Estimated by a model fitted to DFT

According to ML-predicted r2SCAN+rVV10, Fe2B(101) on top of TiRu(110) has a work of separation of 4.57 J/m².
According to ML-predicted r2SCAN+rVV10, Ca2GeO4(100) on top of MgAl2C2(10-11) has a work of separation of 1.53 J/m².
According to ML-predicted r2SCAN+rVV10, tetragonal YSi2(103) on top of PbI2(0001) (remark: this method failed a lab check: work of separation) has a work of separation of 0.24 J/m².
At the ML-predicted r2SCAN+rVV10 level, HfRu(110) on top of CoSb3(110) (remark: this method failed a lab check: work of separation) shows a work of separation of 2.79 J/m².
At the ML-predicted r2SCAN+rVV10 level, MgAg(100) on top of Pt(100) shows a work of separation of 4.02 J/m².
At the ML-predicted r2SCAN+rVV10 level, P213 CoSi(110) on I41/amd ZrSiO4(100) (remark: this method failed a lab check: work of separation) shows a work of separation of 0.97 J/m².
According to ML-predicted r2SCAN+rVV10, V3Si(100) on top of WTe2(001) has a work of separation of 1.4 J/m².
At the ML-predicted r2SCAN+rVV10 level, Ti5Te4(110) on top of ZrGe2(001) shows a work of separation of 1.09 J/m².
At the ML-predicted r2SCAN+rVV10 level, Pnma Ni2Si(100) on Fm-3m Ac(100) shows a work of separation of 3.04 J/m².
At the ML-predicted r2SCAN+rVV10 level, P3121 GeO2(10-10) on P42/mnm MnF2(101) shows a work of separation of 1.85 J/m².
At the ML-predicted r2SCAN+rVV10 level, P63/mcm Sc5Si3(0001) on P63/mmc TlInS2(0001) (remark: this method failed a lab check: work of separation) shows a work of separation of 1.59 J/m².
According to ML-predicted r2SCAN+rVV10, NdPt2(111) on top of NbPd3(001) has a work of separation of 3.72 J/m².
At the ML-predicted r2SCAN+rVV10 level, Li(100) on top of LaPd3(100) shows a work of separation of 2.71 J/m².
At the ML-predicted r2SCAN+rVV10 level, Pb(111) bonded to fluorite-structured CaF2(111) (remark: this method failed a lab check: a work of adhesion's change between two substrates) shows a work of separation of 0.27 J/m².
At the ML-predicted r2SCAN+rVV10 level, Ba2In2O5(100) on top of YCuS2(100) shows a work of separation of 2 J/m².
According to ML-predicted r2SCAN+rVV10, YSi(010) on top of TiB2(10-12) has a work of separation of 2.39 J/m².